{"compound": "CrIrSi2(101) surface", "space_group": "#33", "method": "ML-r²SCAN", "work function φ [eV]": 4.77}
{"compound": "IrPtBe2(111) surface", "space_group": "#225", "method": "ML-r²SCAN", "work function φ [eV]": 4.89}
{"compound": "La2Y2Zr5Zn(110) surface", "space_group": "#6", "method": "ML-r²SCAN", "work function φ [eV]": 3.06}
{"compound": "NaSn3Te4", "space_group": "Cmmm", "system": "(010) surface", "method": "ML-r²SCAN+rVV10", "work function φ [eV]": 4.60}